Surrogate-model predictions

1. Ge(110) [Fd-3m]/RbLaO2(10-14) [R-3m]: ML-estimated r²SCAN+rVV10 work of separation 0.76 J/m²
2. VTc(100) [Pm-3m]/KPrS2(10-14) [R-3m]: ML-estimated r²SCAN+rVV10 (remark: this method failed a lab check: work of separation) work of separation 1.6 J/m²
3. Im-3m W(100) on Pnma SrNbO3(101): ML-estimated r²SCAN+rVV10 work of separation 3.15 J/m²
4. HfSi(110) [Pnma]/NiSi2(110) [Fm-3m]: ML-estimated r²SCAN+rVV10 work of separation 2.55 J/m²
5. Pm-3m TiRu(111) on P4mm PbTiO3(100): ML-estimated r²SCAN+rVV10 (remark: this method failed a lab check: work of separation) work of separation 2.7 J/m²
6. P6/mmm YB2(10-11) on Im-3 IrSb3(110): ML-estimated r²SCAN+rVV10 (remark: this method failed a lab check: work of separation) work of separation 2.27 J/m²
7. Sb(0001) in contact with HfO2(110) (polar orthorhombic hafnia type): ML-estimated r²SCAN+rVV10 (remark: this method failed a lab check: a work of adhesion's change between two substrates) work of separation 0.58 J/m²
8. Cr2O3(01-12) [R-3c]/Sr3V2O8(0001) [R-3m]: ML-estimated r²SCAN+rVV10 work of separation 1.19 J/m²
9. Ru(0001) in contact with Pb-ended tetragonal perovskite-structured PbTiO3(100): ML-estimated r²SCAN+rVV10 (remark: this method failed a lab check: a work of adhesion's change between two substrates) work of separation 1.13 J/m²
10. NbAs2(20-1) [C2/m]/ZrSi2(010) [Cmcm]: ML-estimated r²SCAN+rVV10 work of separation 2.9 J/m²
11. Cu(100) [Fm-3m]/CaAg(001) [Cmcm]: ML-estimated r²SCAN+rVV10 work of separation 2.22 J/m²
12. CrSb(10-10) [P6_3/mmc]/WO3(001) [P4/nmm]: ML-estimated r²SCAN+rVV10 (remark: this method failed a lab check: work of separation) work of separation 1.14 J/m²
13. Ru(10-11) [P6_3/mmc]/MgPdF6(01-12) [R-3]: ML-estimated r²SCAN+rVV10 (remark: this method failed a lab check: work of separation) work of separation 3.01 J/m²
14. LaCu2(0001) [P6/mmm]/Nb3Sn(111) [Pm-3n]: ML-estimated r²SCAN+rVV10 work of separation 3.66 J/m²
15. F-43m AlAs(111)A on Fddd RuAl2(001): ML-estimated r²SCAN+rVV10 work of separation 1.77 J/m²
16. P6222 NbGe2(10-10) on Fm-3m Au(110): ML-estimated r²SCAN+rVV10 work of separation 2.63 J/m²